Approximate values from a learned model for known or invented materials.

compound & symmetry & system & theory & remark & result \\
\hline
monolayer ZrS3 on HfTe2 & - & - & ML-r2SCAN+rVV10 with HSE06 band edges & this method failed a lab check & n-SBH 0.27 eV \\
K$_{2}$CoO$_{3}$ & No. 12 & (O_Co + Co_O) defect complex, charge: 0 & ML-DFT (r2SCAN) & - & energy cost of swapping two nearby atoms 3.88 eV \\
amorphous (In$_{2}$O$_{3}$)$_{0.652}$(Al$_{2}$O$_{3}$)$_{0.087}$(SnO$_{2}$)$_{0.139}$(ZnO)$_{0.122}$ & - & - & ML-r2SCAN+rVV10 & a learned potential made the glass & dens. 6.50 g/cm³ \\
C$_{4}$H$_{11}$NO$_{2}$ & No. 14 & - & ML-DFT (r2SCAN) & - & average LTC at 300 K excluding isotope scattering, from r2SCAN Boltzmann transport calculations 1.82 W/(m K) \\
Sr2BeWSe6 & C2/m & Be on Sr's site & ML-r2SCAN with HSE06 band edges & further charges may be stable & transition level ε(0/1+) measured from the VBM 0.19 eV \\
amorphous SiO$_{2}$/HfO$_{2}$ with a mixed-oxide dipole layer (75% In, 25% P) & - & - & ML-DFT (r2SCAN) & a learned potential made the glass; this method failed a lab check; the HfO2 is largely crystalline & Vth change -0.190 V \\
Ca$_{2}$Y$_{2}$Ag$_{2}$Te$_{3}$S$_{3}$ & No. 123 & - & ML-hybrid DFT (HSE06) & - & predicted E$_{gap}$ 1.20 eV \\
TiSi & No. 63 & migration of the Si interstitial, path: the easiest & ML-r2SCAN on a learned potential's paths & - & migration energy ΔE$_{m}$ 0.86 eV \\
HfO$_{2}$ with a crystalline MoNi metal gate & - & - & ML-DFT (r2SCAN) & a learned potential made the glass & unrelaxed W$_{sep}$ 2.63 J m⁻² \\
RhTe$_{2}$ contact to 1L-MoSe$_{2}$ & - & - & ML-r2SCAN+rVV10 & - & unrelaxed work of adhesion 0.33 J m⁻² \\
film of MgAu on diamond(111) & - & - & ML-r2SCAN with HSE06 band edges & this method failed a lab check & n-SBH 4.25 eV \\
Ti$_{2}$CCl$_{2}$ contact to 1L-α-In$_{2}$Se$_{3}$ (octahedral In down) & - & - & ML-r2SCAN+rVV10 & - & unrelaxed work of adhesion 0.24 J m⁻² \\
Al$_{2}$O$_{3}$ with a largely disordered BaRe metal gate & - & - & ML-DFT (r2SCAN) & a learned potential made the glass & unrelaxed W$_{sep}$ 2.56 J m⁻² \\
Fe$_{49}$Lu$_{21}$Ga$_{9}$B$_{21}$ glass (at.%) & - & - & ML-DFT (r2SCAN) & a learned potential made the glass & formation energy -0.10 eV per atom \\
Cr$_{5}$B$_{12}$ & No. 166 & (10$\bar{1}$7) face & ML-DFT (r2SCAN) & - & E$_{vac}$ − E$_{F}$ 4.84 eV \\
BiFe$_{2}$O$_{5}$ & No. 15 & - & ML-hybrid DFT (HSE06) & - & predicted E$_{gap}$ 0.93 eV \\